Estimates, from a fitted model

For each compound: ML-estimated band gap [eV]; ML-estimated bulk modulus K [gigapascals]
SnS₀.₉O₀.₁ = 1.16 33
Ti0.97Sc0.03BrN = 1.41 42
BiAl₀.₉₅Ga₀.₀₅O₃ = 3.57 120
Ho1 Nd1 O3 = 5.35 150
O5 Sr2 Y2 = 5.51 110
Cl3 K1 O13 V2 = 2.83 19
Fe2 N3 Nb3 O9 Zn3 = 1.82 160
Cs2 O16 Pb1 Sn2 W4 = 3.47 46